Estimates, from a fitted model

Columns: ML-estimated Knoop hardness [GPa]; ML-estimated atomic volume Ω [Å³]; ML-estimated polycrystalline shear modulus [GPa]; ML-estimated bulk modulus [GPa]
Y₀.₀₉Ga₁.₉₁O₃, 14.1 10.48 80 190
cubic Ta₀.₉₃Co₀.₀₇ [Im3̄m, cubic], 4.06 17.62 68 200
CrScRuONi, 7.9 12.73 81 170
Ti₂N₂O, 12.1 11.14 90 200
LaGa₀.₅Si₁.₅, 5.1 22.3 46.6 80
Sr₀.₁₅Eu₀.₈₅, 0.265 48.3 7.9 12
Ga₈Cu₅, 5.3 15.11 42.2 100
W₀.₉₄Mo₀.₀₆N₀.₉₄, 21.0 10.20 182 400
TmMn₅, 4.89 15.19 60 90
ZrVTa, 4.01 18.60 32.8 130
cubic Sn₀.₅In₀.₅ [Im3̄m, cubic], 0.346 26.6 8.0 42
Ba₂Co₅As₄, 4.78 18.82 40.0 75
AlI, 0.94 32.6 10.7 17
CeSi₀.₉B₀.₁Pt₃, 5.7 17.62 59 140
cubic DySiRh₃ [Pm3̄m, cubic], 5.4 15.62 77 170
Ta₀.₉₈Re₀.₀₂, 1.56 18.04 72 200
cubic Y₆Co₂₃ [Fm3̄m, cubic], 4.25 14.40 47.5 120
Zn₃Ga₂Sn₂O₁₀, 9.8 11.27 68 170
cubic ScO₃ [Pm3̄m, cubic], 5.5 10.73 67 130
cubic Pd₀.₉₆Pt₀.₀₂Al₁.₀₂Ag₀.₀₃Se₀.₉₄Cs₀.₀₁₉Rb₀.₀₀₁ [P2₁3, cubic], 3.92 18.57 26.8 90
CaYN₂, 8.2 15.28 74 120
PH₄ClO₄, 0.72 11.59 10.9 19
Sc₂Ir₂Ni₄B, 9.3 12.76 89 210
MgPtO, 7.8 12.08 83 180
DyPtSb, 4.95 23.2 54 120
Pd₀.₉₆Pt₀.₀₁Hf₀.₀₁Bi₁.₀₂Ag₀.₀₃Se₀.₉₄S₀.₀₂, 2.74 22.3 27.6 80
Na₀.₀₂Li₀.₉₈F, 1.01 8.36 47.1 67
Y₂Pb₂O₇, 9.6 13.57 75 160
Zn2Ti2FeCSi2, 5.9 13.06 90 140
Tm₂AlC, 4.55 19.62 56 90
YPd3O, 4.93 15.12 52 150
FeAg₇Se₅, 0.72 21.0 14.6 57